Machine-learning estimates, not calculations

The W_{Hf}-Ta_{Hf} complex in o-hafnium(IV) oxide [Pca2_1, no. 29] was studied in ML-HSE, where its binding energy E_b for Ta_{Hf}^+ + W_{Hf}^+ ⇌ (Ta_{Hf}-W_{Hf})^2+ (isolated defects minus complex) equals 0.05 eV.